Output of a DFT surrogate for possibly hypothetical materials (not simulated directly):

Compound & Space group & Theory & Ideal PCE at 0.5 μm absorber thickness (direct transitions only) [%] \\
\hline
Ni2UO2(PO4)2 & C2/m & ML-r²SCAN shifted to the HSE06 gap & 0.9 \\
K$_{2}$Zr$_{2}$O$_{5}$ & C2/m, no. 12 & ML-r²SCAN shifted to the HSE06 gap & 0.0 \\
Li$_{3}$BiTe$_{3}$ & R-3, no. 148 & ML-r²SCAN+rVV10 shifted to the HSE06 gap & 21.0 \\
NaTlCdF$_{4}$ & I4mm, no. 107 & ML-r²SCAN shifted to the HSE06 gap & 0.0 \\